compound; space group; functional; remark; highest-frequency Γ mode without LO–TO splitting [1/cm]
Ag₂B₂CdS₄Te₃Zr; Cm, No. 8; ML-r2SCAN+rVV10; without LO-TO splitting; 834
Hf7TiS2O14; Cmmm; ML-r2SCAN+rVV10; without LO-TO splitting; 812
BaNiO₂; P3₁21, No. 152; ML-HSEsol; without LO-TO splitting; 664
BrClF₈K₂; Immm, No. 71; ML-DFT (r2SCAN); without LO-TO splitting; 630
CaCdSbI; R-3m; ML-r2SCAN+rVV10; without LO-TO splitting; 193
K₂Se₃Sn; P-1, No. 2; ML-r2SCAN+rVV10; without LO-TO splitting; 267
AlLiO₄Si; P1, No. 1; ML-DFT (r2SCAN); without LO-TO splitting; 1059
Mn₄MoO₂₄Rh₄Sm₇; P2₁/c, No. 14; ML-r2SCAN+U; without LO-TO splitting; 674